Surrogate-model predictions.

When Y2PdGe in Amm2 is calculated with ML-DFT (r2SCAN), the plasma frequency is 2.65 eV.

When tetragonal Li2Sc12NiOs in I4/mmm is calculated with ML-DFT (r2SCAN), the plasma frequency is 1.54 eV.